# Values estimated by a neural network (not simulated directly)

[ML-r2SCAN+rVV10] rubidium potassium scandium chloride Rb2KScCl6 [Fmmm]: average elastic wave velocity vm = 2.0 km/s
[ML-r2SCAN+rVV10] Ba-Ir-Al compound Ba8Ir3Al [R-3m]: spin polarisation P(EF) = -4 %
[ML-r2SCAN + spin-orbit coupling] Ag2CdSnTe3S [Cm]: spin-splitting strength α in the conduction band = 1.047 eV Å
[ML-GW (G0W0 from r2SCAN)] Sr4B2ON4 [Cmce]: predicted lowest direct bandgap including spin-orbit interaction = 5.0 eV